Estimates, from a fitted model

For each compound: ML-estimated electron affinity E_A [eV]; ML-estimated average atomic volume [Å³]; ML-estimated bulk modulus B [GPa]; ML-estimated Debye θ [kelvin]
Ga0.8C0.2: 3.69 16.51 90 360
S5Br2: 3.70 27.9 9 150
Hg2H6C6IN9: 2.76 14.74 11 160
NaCo3F10: 5.90 12.37 39 340
RbNdHgSe3: 3.15 30.2 30 160
CsC2: 1.51 28.1 19 140
K5AlF8: -0.86 16.57 36 340
MgTlIn3S6: 3.76 23.0 46 230
CH5P2CuBr3: 3.62 16.96 14 180
SeO: 4.14 18.76 19 190
Ar0.94Zr0.06: 1.10 35.8 3.6 110
HgH8C11I2N6: 3.44 13.96 11 180
Mg9P3N11: 0.85 11.05 150 760
H8O2S2Cl3BrN4: 3.10 13.90 12 220
Ti0.67Te0.5S1.5: 4.59 20.6 46 270
CsPd: 1.46 35.5 19 110
Sr6Se5S: 1.96 29.8 48 270
CsK2P: 0.87 35.0 18 170
MgSn2I2Cl4: 3.32 30.1 20 150
PrZnGaO4: 2.93 12.76 150 450
GeBr3H6CAs3: 3.55 18.91 11 160
Ca3GdAg3P4: 3.28 20.9 70 300
NaCdSb: 3.22 27.0 31 180
H8C2Se2I3ClN4: 3.23 17.40 11 160